| compound | theory | remark | valence offset (film less substrate) [eV] |
|---|---|---|---|
| R-3c PrAlO3(10-14) on P-3m1 HfS2(0001) | ML-r²SCAN+rVV10 with HSE06 band edges | 4f levels left out | -0.91 |